Values estimated by a neural network for known or invented materials (not calculations).

crystal  space group  method  remark  result
Ca3MgSb2O9  P-3m1  ML-r2SCAN  -  m_h (∥ ab) 1.97 mₑ
Lu5Co19B6  P6/mmm  ML-r2SCAN  -  ε_2^inter(2 eV) 22.1
Ni(001)–InTaO4(010) interface  -  ML-r²SCAN+rVV10  this method failed a lab check  contact angle θ 111 deg
CeFeGe2  P4/mmm  ML-r2SCAN  -  elastic constant C12 47 GPa